Formula & Space group & System & Functional & Remark & Result \\
\hline
LiBeAsO$_{4}$ & #82 & N on the O site & ML-r2SCAN with HSE06 band edges & further charges may be stable & (0/+) CTL above the VBM 1.5 eV \\
amorphous Ge–Si–Te–Se (40 at.% Ge, 12 at.% Si, 25 at.% Te and 23 at.% Se) & - & - & ML-r2SCAN+D3 & a learned potential made the glass & formation energy per atom 0.0 eV/atom \\
Ba$_{12}$AcAl$_{3}$Bi$_{9}$Sb$_{3}$ & #1 & migration of the Ac vacancy, ion charge: 2, path: the easiest & ML-r2SCAN+rVV10 on a learned potential's paths & - & migration barrier 1.8 eV \\
barium metagermanate & #62 & K on the Ba site & an ML model of the study of a defect (r2SCAN, against HSE06's band edges, with one trapped carrier's self-interaction removed) & further charges may be stable & formation energy of the defect with the Fermi level at mid-gap, under growth conditions that favour it 0.6 eV \\
RbLiCu2Cl4 & Imma & - & ML-r2SCAN+rVV10 & - & hole effective mass 4 m0 \\
Na2Zn(H2P2O7)2·2H2O & P-1 & interstitial O & ML-HSE06 & further charges may be stable & (−/0) CTL above the VBM 3.0 eV \\
amorphous SiO$_{2}$/HfO$_{2}$ with a mixed-oxide dipole layer (75% Gd, 25% Ce) & - & - & ML-r2SCAN & a learned potential made the glass; this method failed a lab check; the HfO2 is largely crystalline & threshold voltage shift ΔV$_{th}$ -0.48 V \\
lutetium orthoarsenate & #63 & (001) surface, from the bulk band edges & ML-r2SCAN & - & VBM depth below vacuum 6.1 eV \\
Ce4Hg3Se6 & Pm & Ce and Se on each other's sites, charge: 0 & ML-r2SCAN+rVV10 & - & antisite pair formation energy (nearby sites) 5.5 eV \\
La$_{4}$O$_{4}$Se$_{3}$ (100)/MgO (100) heterostructure & - & - & ML-r2SCAN+rVV10 with HSE06 band edges & - & valence band step from MgO to La$_{4}$O$_{4}$Se$_{3}$ 1.4 eV \\
CsAg2AsSeS3 & P21 & - & ML-r2SCAN & - & electronic contribution to the dielectric constant from r2SCAN 5.4 \\
dithallium tritelluride & #9 & (010) surface & ML-r2SCAN & - & VBM depth below vacuum 4.5 eV \\
amorphous SiAlSrO$_{x}$ (Si:Al:Sr = 49:44:7) & - & - & an ML model of a learned potential & - & density (d) 2.6 g cm⁻³ \\
Cu$_{5}$O$_{4}$Cl & #11 & neutral vacant O site, under oxygen-rich conditions & ML-r2SCAN & - & ΔE$_{f}$ 2.2 eV \\
SrVBiO$_{6}$ & #2 & (110) surface, from the bulk band edges & ML-HSE06 & - & VBM depth below vacuum 8.0 eV \\
NiAl$_{2}$S$_{4}$ & #129 & - & ML-r2SCAN & - & B$_{0}$ 42 GPa \\
BaTiO3/LaAl0.75Lu0.25O3 on La0.5Bi0.5Al0.75Sc0.25O3(001) & - & - & an ML model of a dielectric-dependent hybrid+SOC & this method failed a lab check & valence band step from LaAl$_{0.75}$Lu$_{0.25}$O$_{3}$ to BaTiO$_{3}$ -0.1 eV \\
TiN (001) bonded to MoO$_{2}$ ($\bar{1}$01) & - & - & ML-r2SCAN+rVV10 & this method failed a lab check & separation work 1.5 J/m^2 \\
SbGeCl$_{5}$ & #1 & - & ML-r2SCAN & - & static dielectric constant ε$_{0}$ 13 \\
Ni$_{3}$Ir$_{8}$Pd & #123 & - & ML-r2SCAN & - & bare plasma frequency ω$_{pl}$ 5.7 eV \\
MgMoSbO$_{6}$ & #102 & calculated at 300 K & ML-r2SCAN & - & lattice thermal conductivity κ$_{pure}$ of isotopically pure material 16 W/m·K \\
BaAgCuF$_{6}$ & #14 & - & ML-GW (G0W0 from r2SCAN) & - & predicted E$_{g}$ 2.2 eV \\
LiBeN & #14 & Cu on the Be site & ML-r2SCAN with HSE06 band edges & further charges may be stable & (0/+) CTL above the VBM 0.7 eV \\
Sr$_{6}$Sc$_{3}$Ta$_{3}$Ge$_{7}$O$_{32}$ & #148 & - & ML-HSE06, on the structure from r2SCAN & - & electronic contribution to the relative permittivity at the HSE06 level 3.5 \\
InGeO$_{3}$ & #47 & - & ML-HSE06 & - & static dielectric constant ε$_{0}$ 9 \\
Rh (001) bonded to Ga-terminated Ti$_{2}$GaC (0001) & - & - & ML-r2SCAN+rVV10 & this method failed a lab check & separation work 5.0 J/m^2 \\
elemental antimony & #194 & dilute substitutional Ge dopant & ML-r2SCAN+rVV10 & - & solution enthalpy referenced to the pure solute element 0.0 eV \\
Mg$_{6}$Sn$_{2}$Mo & #164 & - & ML-r2SCAN & - & B$_{0}$ 56 GPa \\
Sr$_{2}$Ca$_{4}$Ag$_{3}$O$_{9}$ & #70 & (012) surface & ML-r2SCAN & - & work function 4.0 eV \\
AgIrTe2 & R-3m & interstitial H & ML-DD-RSH-CAM & further charges may be stable & (−/0) CTL above the VBM 0.6 eV \\
CdSe (000$\bar{1}$) contacted by BeCu & - & - & ML-r2SCAN & - & γ$_{int}$ 0.9 J/m^2 \\
RaCdHfSnO$_{6}$ & #216 & - & ML-r2SCAN & - & effective mass of electrons 0.3 m0 \\